Surrogate-model predictions

Formula, Symmetry, Case, Theory, Remark, Result
anatase TiO2, -, H atom at an interstitial site beside substitutional S on the O sublattice, estimated HSE06, shallow levels aren't counted, position of the +5/+3 level above the VBM 1.94 eV
baddeleyite (ZrO2), -, Ba_Zr-Y_Zr pair, estimated HSE06, shallow levels aren't counted, energy of the +2/+1 transition above the valence band top 0.31 eV
β-Si3N4, -, P occupying one N site with Y on the Si sublattice as its nearest neighbour, surrogate HSE06, shallow levels aren't counted, ε(+4/+3) referenced to the valence band edge 0.24 eV
polar orthorhombic HfO2, Pca21, one P atom in place of a host O atom and C on the Hf sublattice side by side, surrogate HSE06, shallow levels aren't counted, transition level above valence band (-1/-3) 4.72 eV
zinc-blende AlAs, -, Te on As's site next to Zr on Al's site, surrogate HSE06, shallow levels aren't counted, transition level for +2/+1 relative to the VBM 1.22 eV
c-Si, -, vanadium interstitial neighboring substitutional S, estimated HSE, shallow levels aren't counted, transition level above valence band (+2/+1) 0.04 eV
α-Al2O3, -, In-on-Al substitution and substitutional Ca on the Al site on neighbouring sites, ML-HSE06, shallow levels aren't counted, ε(-1/-3) referenced to the valence band edge 8 eV
Ge-I, -, Bi substituting for Ge next to a vacancy on the Ge site, ML-predicted HSE06, shallow levels aren't counted, transition level above valence band (-1/-2) 0.42 eV
fluorite CaF2, -, substitutional O on the F sublattice paired with a Re atom occupying a Ca site, surrogate HSE06, shallow levels aren't counted, transition level above valence band (-2/-3) 9.35 eV
quartz-type GeO2, -, "complex of aluminum at a germanium site and an extra, interstitial chromium atom", ML-HSE06, shallow levels aren't counted, transition level above valence band (0/-1) 5.01 eV
wurtzite AlN, -, W substituting for Al directly beside a single Lu atom replacing Al, ML-estimated HSE06, shallow levels aren't counted, +1/0 charge-state transition energy above the VBM 3.84 eV
ceria (CeO2), -, nearest-neighbor pair of a V_O vacancy and a vacant Ce site, ML-HSE06, shallow levels aren't counted, thermodynamic 0/-2 level above the valence band 1.3 eV
β-Ga2O3, -, substitutional Cu on the Ga sublattice next to a Cr_i interstitial, estimated HSE06, shallow levels aren't counted, transition level above valence band (+1/0) 2.46 eV
zinc-blende SiGe, -, "K_i interstitial beside substitutional sulfur on the silicon sublattice, an ordered alloy", ML-HSE06, shallow levels aren't counted, +2/+1 level relative to the VBM 0.15 eV
wurtzite ZnO, P63mc, Cu on Zn's site next to interstitial F, ML-estimated HSE06, shallow levels aren't counted, +1/0 ionization level above the VBM 0.19 eV
bulk 2H-WSe2, -, first-neighbour pair formed by Mo occupying one W site and Ga on the W sublattice, ML-HSE06, shallow levels aren't counted, "-1/-2 level, VBM-referenced 0.62 eV"